Estimates from a network trained on simulations for possibly hypothetical materials.

Crystal, Space group, Theory, Im ε_inter at ħω = 1.5 eV
Y₇Ga₅, C2/m, ML-DFT-r2SCAN, 24.0
ZrNiCuIn, I4̄m2, ML-DFT-r2SCAN, 20.3
ErNb₁₄Fe₇Si₂Ge₂₁, P4/mmm, ML-DFT-r2SCAN, 28.3
Pd₂Pt₆Ga, P4₂/mnm, ML-DFT-r2SCAN, 31.4